Machine-learning estimates, not calculations

diamond cubic Si in Fd-3m, C on Si's site next to O on Si's site
functional: estimated HSE06
pair binding energy (positive if bound) for neutral defects: 1.15 eV

sinoite (Si₂N₂O), O–S defect pair (O_{N}–S_{O})
functional: ML-estimated HSE06
remark: shallow levels aren't counted
(2+/+) CTL above the VBM: 0.16 eV

cubic Sc2O3 in Ia-3, Mo on Sc's site next to Zr on Sc's site
functional: surrogate HSE06
remark: shallow levels aren't counted
(2+/+) CTL below the CBM: 1.69 eV

ZrO₂ in No. 14, Znᵢ diffusion, monoclinic, q = +2
functional: surrogate HSE06
migration barrier: 2.14 eV

HfZrO4 in Pc, Sb on Hf's site next to Sc on Hf's site, an ordered alloy
functional: surrogate HSE06
remark: shallow levels aren't counted
(0/2-) CTL above the VBM: 4.06 eV

cubic GaP, Si–W defect pair (Si_{Ga}–W_{Ga})
functional: ML-estimated HSE06
remark: shallow levels aren't counted
(2+/+) CTL above the VBM: 1.12 eV

4H-SiC in No. 186, Br–Si defect pair (Br_{Si}–Si_{C})
functional: surrogate HSE06
remark: shallow levels aren't counted
(+/0) CTL above the VBM: 2.36 eV

monoclinic HfO2 in P21/c, Mg on Hf's site next to Te on O's site
functional: surrogate HSE06
remark: shallow levels aren't counted
(4+/2+) CTL above the VBM: 1.39 eV

BN in No. 194, diffusion of N-site Br via N vacancies, hexagonal, q = +3
functional: estimated r2SCAN
migration barrier: 5.32 eV

C in No. 227, Be–Y defect pair (Be_{C}–Y_{C})
functional: estimated HSE06
pair binding energy (positive if bound) for Be_{C}²⁻ + Y_{C}⁰ ⇌ (Be_{C}–Y_{C})²⁻: 1.81 eV

cubic In₂O₃, Se–Zn defect pair (Se_{O}–Zn_{In})
functional: ML-predicted HSE06
pair binding energy (positive if bound) for neutral defects: 1.38 eV

CaF2 in Fm-3m, Sb migration by the interstitial mechanism, fluorite-type, charge +5
functional: ML-predicted r2SCAN
migration barrier: 3.03 eV